# A fitted model's guesses for possibly hypothetical materials (not calculations)

Ta$_{2}$NiRhB$_{2}$As$_{2}$ (P-4m2) by ML-DFT (r2SCAN) → abs. cross section per particle volume (small sphere in water, 400–700 nm) 12.2 μm²/μm³
Ti$_{3}$AsN (Cmcm) by ML-DFT (r2SCAN) → imaginary part of the dielectric constant due to interband transitions at 5 eV 9.0
La2Pt2Zn (Immm) by ML-DFT (r2SCAN) → unscreened plasma energy (minimum over polarisation directions) 3.27 eV
PtW$_{2}$O$_{8}$ (P2$_{1}$3) by ML-DFT (r2SCAN) → vibrational free energy F$_{vib}$ at T = 298 K 41 meV atom⁻¹
CuScHfS$_{4}$ (I-4) by ML-r2SCAN shifted to the HSE06 gap → V-number 6.5
ZrMnNiB$_{2}$ (P4/mbm) by ML-DFT (r2SCAN) → visible light transmittance of a 10 nm film 22.2 %
Ca$_{2}$PbO$_{3}$ (P-3m1) by ML-r2SCAN+rVV10 → Young's modulus 140 GPa
Ta$_{3}$Mn$_{3}$Al$_{2}$Cr$_{12}$S (P4/mbm) by ML-DFT (r2SCAN) → normalized volume derivative of the magnetic moment, (V/M)(dM/dV) 2.29
Hg(NbF6)2 (P-4m2) by ML-r2SCAN+rVV10 shifted to the HSE06 gap → refractive-index anisotropy at 589 nm 0.0158
Sc$_{2}$Ga$_{3}$CoSi$_{3}$ (C2) by ML-DFT (r2SCAN) → crystal density 5.20 g/cc
(0001)-oriented Bi$_{2}$Te$_{2}$O surface (R-3m), from the bulk band edges by ML-hybrid DFT (HSE06) → EA 4.43 eV
Sr$_{3}$TeO$_{6}$ (P2$_{1}$/c), at a temperature of 300 K by ML-DFT (r2SCAN) → lattice thermal conductivity along the c axis 1.93 W/m-K